* LaOBr [R-3m]: ML-r²SCAN, quasi-harmonic to first order mean linear thermal expansion coefficient at 300 K from r2SCAN 15 10⁻⁶/K
* Cs2HgCdF6 [Fm-3m]: ML-r²SCAN, quasi-harmonic to first order mean linear thermal expansion coefficient at 300 K from r2SCAN 13 10⁻⁶/K
* Pd3Cu2Zn [Cm]: ML-r²SCAN, quasi-harmonic to first order mean linear thermal expansion coefficient at 300 K from r2SCAN 14 10⁻⁶/K
* Co5Ir [Cm]: ML-r2SCAN orientation-averaged linear expansion coefficient α(300 K) 11 10⁻⁶/K
* ZnMn2As2 (zinc manganese arsenide) [Imma]: ML-r²SCAN, quasi-harmonic to first order mean linear thermal expansion coefficient at 300 K from r2SCAN 13 10⁻⁶/K
* As7Pt18S16Ti8 [R3m]: ML-r2SCAN orientation-averaged linear expansion coefficient α(300 K) 7 10⁻⁶/K
* Mn5Ga4Ge (manganese gallium germanide) [P4/mmm]: ML-r²SCAN, quasi-harmonic to first order mean linear thermal expansion coefficient at 300 K from r2SCAN 18 10⁻⁶/K
* KTaN2 [R-3m]: ML-r²SCAN, quasi-harmonic to first order mean linear thermal expansion coefficient at 300 K from r2SCAN 13 10⁻⁶/K
* Co5B3 [I4/mcm]: ML-r2SCAN orientation-averaged linear expansion coefficient α(300 K) 9 10⁻⁶/K
* MnO6S2 [C2/m]: ML-r²SCAN, quasi-harmonic to first order mean linear thermal expansion coefficient at 300 K from r2SCAN 19 10⁻⁶/K
* titanium diboride (TiB2) [P6/mmm]: ML-r2SCAN orientation-averaged linear expansion coefficient α(300 K) 5 10⁻⁶/K
* Cs3AsO3 [R-3c]: ML-r2SCAN orientation-averaged linear expansion coefficient α(300 K) 27 10⁻⁶/K
* I3La2N [P-1]: ML-r²SCAN, quasi-harmonic to first order mean linear thermal expansion coefficient at 300 K from r2SCAN 18 10⁻⁶/K
* Fe-langasite Ba3Fe3NbO14Si2: ML-r²SCAN+U orientation-averaged linear expansion coefficient α(300 K) 6 10⁻⁶/K
* AgTbSe2 (silver terbium selenide) [R-3m]: ML-r2SCAN orientation-averaged linear expansion coefficient α(300 K) 18 10⁻⁶/K
* Mn4Zn2CN [P-3m1]: ML-r²SCAN, quasi-harmonic to first order mean linear thermal expansion coefficient at 300 K from r2SCAN 13 10⁻⁶/K
* MgCo3O4 (magnesium cobalt oxide) [F-43m]: ML-r2SCAN orientation-averaged linear expansion coefficient α(300 K) 5 10⁻⁶/K
* CaYC (calcium yttrium carbide) [P4/nmm]: ML-r²SCAN, quasi-harmonic to first order mean linear thermal expansion coefficient at 300 K from r2SCAN 10 10⁻⁶/K
* LaB3N [I4/mmm]: ML-r2SCAN orientation-averaged linear expansion coefficient α(300 K) 7 10⁻⁶/K
* Y-Mg compound Y2Mg [I4/mmm]: ML-r2SCAN orientation-averaged linear expansion coefficient α(300 K) 12 10⁻⁶/K
* Mg23N3Sb3 [P-1]: ML-r²SCAN, quasi-harmonic to first order mean linear thermal expansion coefficient at 300 K from r2SCAN 18 10⁻⁶/K
* lanthanum tantalate (LaTaO4) [I222]: ML-r²SCAN, quasi-harmonic to first order mean linear thermal expansion coefficient at 300 K from r2SCAN 9 10⁻⁶/K
* CaGeS2 [R-3m]: ML-r²SCAN+rVV10, quasi-harmonic to first order mean linear thermal expansion coefficient at 300 K from r2SCAN 22 10⁻⁶/K
* Pd3Sb [Pm-3m]: ML-r²SCAN, quasi-harmonic to first order mean linear thermal expansion coefficient at 300 K from r2SCAN 17 10⁻⁶/K
* yttrium diboride (YB2) [P6/mmm]: ML-r2SCAN orientation-averaged linear expansion coefficient α(300 K) 7 10⁻⁶/K
* Cu-Mg compound CuMg8 [I4/mmm]: ML-r²SCAN, quasi-harmonic to first order mean linear thermal expansion coefficient at 300 K from r2SCAN 21 10⁻⁶/K
* Nb3Ga2As [P4132]: ML-r2SCAN orientation-averaged linear expansion coefficient α(300 K) 9 10⁻⁶/K
* CaIr2Ni2 [I4/mmm]: ML-r2SCAN orientation-averaged linear expansion coefficient α(300 K) 9 10⁻⁶/K
* HfAl4C4 [Pm]: ML-r²SCAN, quasi-harmonic to first order mean linear thermal expansion coefficient at 300 K from r2SCAN 5 10⁻⁶/K
* Al2Bi2Mg2O10Pb [P-1]: ML-r²SCAN, quasi-harmonic to first order mean linear thermal expansion coefficient at 300 K from r2SCAN 7 10⁻⁶/K
* Ra3Sc4O9 [R-3]: ML-r2SCAN orientation-averaged linear expansion coefficient α(300 K) 10 10⁻⁶/K
* Sr-Au-Bi compound Sr2AuBi2 [C2/m]: ML-r2SCAN orientation-averaged linear expansion coefficient α(300 K) 18 10⁻⁶/K